# Approximate values from a learned model (not simulated directly)

## Co1 Cs3 Hf2 Li3 S10 Sn1 (C2/m)
ML-r2SCAN shifted to the HSE06 gap results
onset of direct absorption at 10 per μm: 3.10 eV

## Cs5 Na7 O3 Se3 (Cmce)
ML-r2SCAN+rVV10 shifted to the HSE06 gap results
onset of direct absorption at 10 per μm: 3.89 eV